ML-r2SCAN+rVV10 predicts that a (110)-oriented surface of MgHg2Te3 (magnesium mercury telluride) (space group Cmc21, no. 36) has an E_vac − E_VBM of 5.53 eV. ML-r2SCAN+rVV10 predicts that the (001) surface of AgBr (space group P4/nmm) has an E_vac − E_VBM of 6.12 eV. ML-r²SCAN gives a (11-20)-oriented Ba5P5O14 surface (space group P-3m1, no. 164) an E_vac − E_VBM of 3.93 eV. ML-r²SCAN predicts that the (010) surface of ScAlN2 (space group Pmc21) has an E_vac − E_VBM of 4.02 eV. ML-GGA-PBEsol gives a (110)-oriented surface of Li9CrN5 (lithium chromium nitride) (space group P-1, no. 2) an E_vac − E_VBM of 2.86 eV. ML-r²SCAN gives the (001) surface of HfVF4 (space group I41/a) an E_vac − E_VBM of 3.50 eV. ML-r²SCAN gives a (102)-oriented MgAg2GeS4 surface (space group Pc, no. 7) an E_vac − E_VBM of 5.91 eV. ML-r2SCAN+D4 gives the (0001) surface of Li2Zn3BrNCl4 (space group P-3m1) an E_vac − E_VBM of 6.92 eV.